The numbers that follow are not calculations or measurements: all are machine-learned estimates of what the specified method would give. Some random noise has been added.

What does ML-estimated HSE06 give for the pair stabilization energy (energy saved by combining two neutral defects into a neutral complex) of the nearest-neighbour pair of the Nb_Ge substitutional defect and substitutional Ti in germanium? 0.2 eV.
The value we adopt for the ML-estimated HSE06 defect-pair binding energy (all species neutral, positive for attraction) of the Y_Si substitutional defect with an extra Cr atom between lattice sites as its nearest neighbour in SiGe (F-43m) is 2.1 eV.
Q: What is the ML-estimated HSE06 neutral complex binding energy for Se on the Ge sublattice in the first coordination shell of one Na atom in an interstitial position in SiGe (F-43m)? A: 0.66 eV.
The entry for a vacancy decorated with one P and three C on adjacent substitutional sites in silicon records the ML-estimated HSE06 full dissociation energy (cost of separating the cluster into a vacancy and individual dopants, all neutral) as 3.37 eV.
In this work, the defect-pair binding energy (all species neutral, positive for attraction) for the first-neighbour pair formed by Ca occupying one Si site and one H atom in an interstitial position in silicon at the ML-estimated HSE06 level is 2.4 eV.
For the interstitial trapping energy (energy before capture minus energy after, neutral charge states throughout) for a complex of one vacancy and two Al on adjoining lattice sites in silicon after capturing an extra Al atom between lattice sites, the ML-estimated HSE06 value is about 4.0 eV.
The ML-estimated HSE06 result for the pairing energy (isolated neutral defects minus neutral pair, positive if bound) of a pair of adjacent defects in SiGe comprising substitutional Al on the Si site and Br substituting for Ge is about 2.0 eV.
Here the defect binding energy (pair and separate parts all uncharged, positive means bound) for a pair of adjacent defects in SiGe (F-43m) comprising Ta occupying one Ge site and the Zr-on-Si substitution is given by ML-estimated HSE06 as 2.0 eV.
ML-estimated HSE06 puts the pair binding energy (energy of the isolated neutral defects minus that of the neutral pair) for SiGe containing Ga substituting for Ge and a single Cd atom replacing Si as nearest neighbours at 0.8 eV.
